- LaNd3Bi12O24 [Ia-3, cubic]: ML-r2SCAN ε_s 32.5
- Na2B5C2N3 [C2221, orthorhombic]: ML-r2SCAN valence-band hole effective mass 0.80 m0